These calculated values have been blurred a little, so none is exact.

For the E_bind (Cl_Te^{•} + V_Zn′ → (Cl_Te-V_Zn)^{×}, positive = bound) for the Cl–vacancy complex (Cl_Te–V_Zn) in zinc telluride (ZnTe), the approximate hybrid DFT (HSE06) value is about 1.29 eV.
Q: What is the approximate hybrid DFT (HSE06) E_bind (C_Ga^{•} + F_i′ → (C_Ga-F_i)^{×}, positive = bound) for the C–F complex (C_Ga–F_i) in gallium mononitride (GaN) (remark: C_Ga–F_i can rearrange into a lower defect; F_i can rearrange into a lower defect)? A: 1.59 eV.
Density functional theory with approximate PBE0 puts the E_bind (N_O′ + Sn_Zn^{••} → (N_O-Sn_Zn)^{•}, positive = bound) for the N–Sn complex (N_O–Sn_Zn) in zinc monoxide (ZnO) at 2.2 eV.
In the case of the Li–F complex (Li_Ga–F_i) in gallium mononitride (GaN) (remark: Li_Ga–F_i can rearrange into a lower defect; F_i can rearrange into a lower defect), the E_bind (Li_Ga′ + F_i′ → (Li_Ga-F_i)′′, positive = bound) from approximate DFT (r2SCAN) is 0.49 eV.
Note that the approximate PBE0 E_bind (Ca_Ga′ + V_Ga′′′ → (Ca_Ga-V_Ga)′′′′, positive = bound) for the Ca–vacancy complex (Ca_Ga–V_Ga) in beta-gallium sesquioxide (C2/m, monoclinic) (remark: Ca_Ga–v_Ga(-4) may not be converged; Ca_Ga–v_Ga can rearrange into a lower defect; v_Ga can rearrange into a lower defect) is about -0.7 eV.
The E_bind (N_O^{×} + V_Al′′′ → (N_O-V_Al)′′′, positive = bound) that approximate hybrid DFT (HSE06) assigns to the N–vacancy complex (N_O–V_Al) in θ-aluminum(III) oxide (C2/m, monoclinic) (remark: N_O–v_Al(-3) may not be converged; N_O–v_Al can rearrange into a lower defect; v_Al(-3) may not be converged) is -0.2 eV.
The E_bind (N_O′ + V_O^{×} → (N_O-V_O)′, positive = bound) obtained with approximate hybrid DFT (HSE06) for the N–vacancy complex (N_O–V_O) in hafnium(IV) silicate (HfSiO4) (I4_1/amd, tetragonal) is about 0.4 eV.
Here the E_bind (Be_B′ + V_B^{•} → (Be_B-V_B)^{×}, positive = bound) for the Be–vacancy complex (Be_B–V_B) in cubic boron nitride (remark: Be_B–v_B can rearrange into a lower defect) is given by approximate DFT (r2SCAN) as 0.63 eV.
